Estimated by a model fitted to DFT

surrogate HSE06 gives As on Sc's site next to F on O's site in cubic Sc2O3 (space group Ia-3) a complex binding energy, As_Sc(-4) + F_O(-1) → As_Sc–F_O(-5) of 1.55 eV.

estimated HSE06 gives Cr on C's site next to Ge on Si's site in zinc-blende SiC (remark: shallow levels aren't counted) a location of ε(+2/+1) above the valence band edge of 1.05 eV.

ML-r2SCAN predicts that Ta(i)(+5) in cuprite Cu2O has a migration enthalpy of 1.29 eV.

surrogate HSE06 predicts that the nearest-neighbour pair of the P_As substitutional defect and Nb occupying one Al site in zinc-blende AlAs has a binding energy of the pair in charge state +1 of 0.17 eV.

ML-predicted r2SCAN predicts that As_O with a neighbouring V_O [-1] in ZrO2 (space group P42/nmc) (tetragonal) has an energy barrier for diffusion (excluding formation) of 3.1 eV.

surrogate HSE06 predicts that a complex of one I atom in place of a host O atom and Zr occupying one Si site at nearest-neighbour separation in low quartz (SiO2) (remark: shallow levels aren't counted) has a position of the +1/0 level above the VBM of 5.75 eV.

surrogate HSE06 predicts that an empty Si lattice site immediately neighbouring Ni occupying one Si site in HfSiO4 (space group I41/amd) has a binding energy for Ni_Si(0) + v_Si(0) → Ni_Si–v_Si(0) of 1.04 eV.

ML-HSE06 predicts that Cd on Sn's site next to Si on Sn's site in rutile SnO2 (remark: shallow levels aren't counted) has a thermodynamic +2/+1 level above the valence band of 0.02 eV.

estimated HSE06 predicts that substitutional chlorine on the arsenic sublattice next to sulfur replacing an arsenic atom in zinc-blende GaAs (remark: shallow levels aren't counted) has a (+3/+1) level measured from the valence band maximum of 0.61 eV.

estimated HSE06 gives a nearest-neighbor pair of a sulfur atom occupying a nitrogen site and an aluminum atom occupying a silicon site in Si2N2O (space group Cmc21) a binding energy (positive if they attract) (between neutral defects) of 5.69 eV.

ML-predicted HSE06 gives the first-neighbour pair formed by Y at a site normally held by Ga and one Be atom in an interstitial position in wurtzite GaN (space group P63mc) a fixed-charge binding energy for Y_Ga(0) + Be_i(+2) → Y_Ga–Be_i(+2) of 0.37 eV.

ML-HSE06 gives Zn on Ge's site next to interstitial C in Ge-I (remark: shallow levels aren't counted) a ε(0/-1) referenced to the valence band edge of 0.29 eV.

ML-predicted HSE06 gives substitutional tellurium on the oxygen sublattice next to a hafnium vacancy in monoclinic HfO2 (remark: shallow levels aren't counted) a +4/+2 ionization level above the VBM of 1.59 eV.

surrogate HSE06 predicts that a nearest-neighbor pair of substitutional O on the P sublattice and a Ga_In substitution in zinc-blende InP (remark: shallow levels aren't counted) has a E_C − ε(0/-1) of 0.05 eV.

surrogate HSE06 gives the first-neighbour pair formed by the K_B substitutional defect and interstitial Co in hexagonal BN (remark: shallow levels aren't counted) a ε(+1/0) − E_V of 2.15 eV.

surrogate HSE06 gives interstitial Be next to interstitial K in α-SnO a binding energy (positive if they attract) (Be_i(+2) + K_i(+1) → Be_i–K_i(+3)) of -0.28 eV.

estimated HSE06 gives P interstitial in the +1 charge state in hexagonal La2O3 a hopping barrier for long-range diffusion of 1.23 eV.

ML-estimated HSE06 gives the Hf_Ga-P_O pair in beta-Ga2O3 (space group C2/m) a binding energy (positive if they attract) (between neutral defects) of 1.66 eV.

ML-estimated HSE06 gives one Nb atom in place of a host Ga atom and an empty Zn lattice site side by side in InGaZnO4 (space group P2/m) (an ordered alloy) a binding energy (positive if they attract) (between neutral defects) of 5.44 eV.

surrogate r2SCAN gives Ag migration by the vacancy mechanism in TiC (space group Fm-3m) (rock-salt, on Ti's site, paired with a vacancy of Ti) a migration barrier of 4.8 eV.

surrogate HSE06 predicts that Pd on the Si sublattice and Ag on the Si sublattice on neighbouring sites in silicon has a binding energy associated with Ag_Si(0) + Pd_Si(0) → Ag_Si–Pd_Si(0) of 1.58 eV.

ML-estimated HSE06 gives Si substituting for Se as a nearest neighbour of Mo at a site normally held by W in 2H-WSe2 a charge-conserving binding energy for Mo_W(0) + Si_Se(0) → Mo_W–Si_Se(0) of 0 eV.

surrogate HSE06 predicts that a nearest-neighbor pair of interstitial Cu and a V_O vacancy in Hf0.5Zr0.5O2 in hafnia's polar orthorhombic form, with Hf and Zr in alternate (001) planes has a stabilization energy of the pair in v_O(+2) + Cu_i(+2) → v_O–Cu_i(+4) of -0.28 eV.

ML-estimated r2SCAN gives the -4 state of Sr_Y bound to a nearest-neighbour Y vacancy in rhombohedral YOF a migration barrier of 2.94 eV.